compound & symmetry & case & method & remark & result \\
\hline
HfIr3 on 4H-SiC(000-1) & - & - & ML-r2SCAN meta-GGA & - & interface energy 1.30 J/m² \\
IrSn contact on Ge(100) & - & - & ML-r2SCAN with HSE06 band edges & this method failed a lab check & electron barrier 0.67 eV \\
tetragonal CaBe$_{2}$N$_{2}$ & #140 & point defect Li$_{Ca}$ & ML-DD-RSH-CAM & further charges may be stable & transition level above valence band (0/-1) 0.85 eV \\
triclinic C$_{12}$H$_{16}$O$_{4}$ & #2 & H diffusing interstitially, ion charge: 2, path: the easiest & ML-HSE06 on a learned potential's paths & - & migration barrier 0.43 eV \\
triclinic HgZn$_{2}$In$_{4}$Se$_{9}$ & #1 & - & ML-r2SCAN+rVV10 & - & estimated band gap 1.18 eV \\
a-Ga$_{7}$Te$_{14}$Se$_{79}$ & - & - & ML-r2SCAN+rVV10 & a learned potential made the glass & density 4.56 g/cm³ \\
TiAl$_{3}$(001)/SrCuAs(10-10) contact & - & - & ML-r2SCAN+rVV10 with HSE06 band edges & this method failed a lab check & electron barrier 0.62 eV \\
CoAl(110) on Li2O(111) (antifluorite structure) & - & - & ML-r2SCAN+rVV10 with HSE06 band edges & - & electron barrier 5.33 eV \\
Pt3Tl on amorphous ZrO2 & - & - & ML-r2SCAN meta-GGA & a learned potential made the glass; this method failed a lab check & effective work function 4.68 eV \\
hexagonal SrSiP & #187 & - & ML-r2SCAN meta-GGA & - & bulk modulus 56 GPa \\
tetragonal Ca$_{2}$HgZnS$_{4}$ & #82 & - & ML-HSE06 hybrid DFT & - & estimated band gap 3.00 eV \\
AlSb/In0.25Ga0.75As0.5Sb0.5 on Ga0.875Al0.125Sb(001) & - & - & ML-HSE06 with spin–orbit coupling & this method failed a lab check & electron barrier from the first layer into the second -0.98 eV \\
CaSi$_{2}$ contact on 3C-SiC(100) & - & - & ML-r2SCAN with HSE06 band edges & this method failed a lab check & electron barrier 0.27 eV \\
CdGeAs$_{2}$(101) covered by K$_{2}$SiF$_{6}$(110) & - & - & ML-r2SCAN+rVV10 with HSE06 band edges & - & valence offset (film less substrate) -5.90 eV \\
Ba2GeTe2Se2 & P21/m & at 300 K & ML-r2SCAN+rVV10 & - & isotopically pure lattice thermal conductivity 0.80 W/(m K) \\
triclinic Zn$_{12}$TiSi$_{5}$O$_{24}$ & #1 & - & ML-r2SCAN and r2SCAN+rVV10 & - & static dielectric constant 7.5 \\